At the ML-r2SCAN level, the (100) surface of BiCu2O2(PO4) (Pnma) shows an estimated surface band gap of 0.91 eV.

At the ML-r2SCAN level, the (110) surface of Na3PaO4 (Cmme) shows an estimated surface band gap of 3.11 eV.

At the ML-r2SCAN level, the (11-1) surface of PbBiO(NO4) (C2/m) shows an estimated surface band gap of 2.51 eV.

According to ML-r2SCAN, NaPrTiO4 (100) (P4/nmm) (remark: 4f levels left out) has an estimated surface band gap of 2.86 eV.